Estimates, from a fitted model

# ML-estimated bandgap [eV]; ML-estimated total thermal conductivity [W/(cm K)]; ML-estimated melting point T_m [K]; ML-estimated bulk modulus [GPa]
Hf0.98Zr0.02NCl0.7 3.12 0.060 2000 76
KSb3As2S10 1.90 0.009 740 19.9
K1 S6 W2 Y1 1.20 0.023 1500 38.7
Ce0.04Sm0.96N 1.30 0.040 2600 158
Cs2ZrI6 (cesium zirconium iodide) 2.30 0.0046 1000 11.3
ScCl0.6Br2.4 4.04 0.015 960 15.7
Ba0.9Sr0.1Te 3.15 0.026 1900 33.0
C1 Cr4 O1 S3 1.30 0.025 1500 71